Rough figures, taken from calculations and perturbed at random

| Compound | System | Theory | Defect-pair binding energy for La_Hf(-1) + Cu_i(-1) → La_Hf–Cu_i(-2) [eV] |
|---|---|---|---|
| monoclinic HfO2 | copper atom at an interstitial site beside a lanthanum atom occupying a hafnium site | approximate HSE06 | 0.42 |